Approximate values from a learned model.

PbSn0.25Ti0.75O3/SrHfO3 heterojunction, pseudomorphic on Ba0.5Ca0.5Hf0.5Ti0.5O3(001) by an ML model of a dielectric-dependent hybrid + SOC (remark: this method failed a lab check) → valence band offset (PbSn0.25Ti0.75O3 relative to SrHfO3) 1.35 eV
La0.5Bi0.5InO3/BaTiO3 heterojunction, pseudomorphic on SrZr0.5Ti0.5O3(001) by an ML model of a dielectric-dependent hybrid + SOC (remark: this method failed a lab check) → valence band offset (La0.5Bi0.5InO3 relative to BaTiO3) 0.48 eV